{"formula": "SnNiP2S6", "sg": "R3, no. 146", "xc": "ML-r2SCAN", "maximum ωLO(Γ) [cm⁻¹]": 566}
{"formula": "NiVNb2O8", "sg": "P21/m, no. 11", "xc": "ML-r2SCAN+U", "maximum ωLO(Γ) [cm⁻¹]": 887}
{"formula": "HgFe4CrTi3O13", "sg": "P21/c, no. 14", "xc": "ML-r2SCAN+U", "maximum ωLO(Γ) [cm⁻¹]": 792}
{"formula": "TbH2Cl", "sg": "R-3m, no. 166", "xc": "ML-r2SCAN+rVV10", "maximum ωLO(Γ) [cm⁻¹]": 1359}
{"formula": "ScGaTeO6", "sg": "P-31c, no. 163", "xc": "ML-r2SCAN", "maximum ωLO(Γ) [cm⁻¹]": 763}
{"formula": "Rb2KAlF6", "sg": "Fm-3m", "xc": "ML-r2SCAN", "maximum ωLO(Γ) [cm⁻¹]": 654}
{"formula": "MnFe3F12", "sg": "C2/c", "xc": "ML-r2SCAN+U", "maximum ωLO(Γ) [cm⁻¹]": 691}
{"formula": "YIn(NO4)2", "sg": "I-4m2", "xc": "ML-r2SCAN", "maximum ωLO(Γ) [cm⁻¹]": 1476}
{"formula": "Sn2PdSr2O8", "sg": "C2/m, no. 12", "xc": "ML-r2SCAN", "maximum ωLO(Γ) [cm⁻¹]": 647}
{"formula": "Sn2ScKS6", "sg": "P21, no. 4", "xc": "ML-r2SCAN", "maximum ωLO(Γ) [cm⁻¹]": 392}
{"formula": "MgInF5", "sg": "C2/c", "xc": "ML-r2SCAN", "maximum ωLO(Γ) [cm⁻¹]": 674}
{"formula": "K2O", "sg": "Fm-3m", "xc": "ML-r2SCAN+rVV10", "maximum ωLO(Γ) [cm⁻¹]": 347}
{"formula": "SbTe7IrS3", "sg": "Cc, no. 9", "xc": "ML-r2SCAN", "maximum ωLO(Γ) [cm⁻¹]": 317}
{"formula": "Ga4CaSrO8", "sg": "R3m, no. 160", "xc": "ML-r2SCAN", "maximum ωLO(Γ) [cm⁻¹]": 763}
{"formula": "Na2CsBN2", "sg": "I4/mmm, no. 139", "xc": "ML-r2SCAN", "maximum ωLO(Γ) [cm⁻¹]": 1772}
{"formula": "MoSnCo2CaO9", "sg": "P-1, no. 2", "xc": "ML-r2SCAN+U", "maximum ωLO(Γ) [cm⁻¹]": 821}
{"formula": "CaAlRhO4", "sg": "Pna21", "xc": "ML-r2SCAN", "maximum ωLO(Γ) [cm⁻¹]": 795}
{"formula": "PdK2F4", "sg": "P4/mmm, no. 123", "xc": "ML-r2SCAN+rVV10", "maximum ωLO(Γ) [cm⁻¹]": 552}
{"formula": "CsGa(CO3)2", "sg": "R-3", "xc": "ML-r2SCAN+U", "maximum ωLO(Γ) [cm⁻¹]": 1621}
{"formula": "MnBiTe2F", "sg": "Pnma, no. 62", "xc": "ML-r2SCAN", "maximum ωLO(Γ) [cm⁻¹]": 305}
{"formula": "C2S4O6F4", "sg": "P21/c, no. 14", "xc": "ML-r2SCAN+rVV10", "maximum ωLO(Γ) [cm⁻¹]": 1417}
{"formula": "Nb2SnZnO8", "sg": "C2/c, no. 15", "xc": "ML-r2SCAN", "maximum ωLO(Γ) [cm⁻¹]": 866}
{"formula": "Fe8Tm8Br7ClO32", "sg": "Pm, no. 6", "xc": "ML-r2SCAN", "maximum ωLO(Γ) [cm⁻¹]": 793}
{"formula": "BeMgTe2", "sg": "I-42d, no. 122", "xc": "ML-r2SCAN", "maximum ωLO(Γ) [cm⁻¹]": 452}
{"formula": "ordered Ga0.875Al0.125N", "sg": "F-43m, no. 216", "xc": "ML-r2SCAN", "maximum ωLO(Γ) [cm⁻¹]": 774}
{"formula": "BaCs12I14", "sg": "R-3, no. 148", "xc": "ML-r2SCAN", "maximum ωLO(Γ) [cm⁻¹]": 128}
{"formula": "Cu2MnNpS4", "sg": "I-4", "xc": "ML-r2SCAN", "maximum ωLO(Γ) [cm⁻¹]": 327}
{"formula": "ScAg2YS4", "sg": "P-3m1, no. 164", "xc": "ML-r2SCAN", "maximum ωLO(Γ) [cm⁻¹]": 372}
{"formula": "ZnNiO2", "sg": "R-3m", "xc": "ML-r2SCAN+U", "maximum ωLO(Γ) [cm⁻¹]": 565}
{"formula": "Mn4CaBaP4", "sg": "P212121, no. 19", "xc": "ML-r2SCAN", "maximum ωLO(Γ) [cm⁻¹]": 357}
{"formula": "CoCa3ON2", "sg": "P4/mmm, no. 123", "xc": "ML-r2SCAN", "maximum ωLO(Γ) [cm⁻¹]": 794}
{"formula": "MnYGeO5", "sg": "P-1, no. 2", "xc": "ML-r2SCAN+U", "maximum ωLO(Γ) [cm⁻¹]": 828}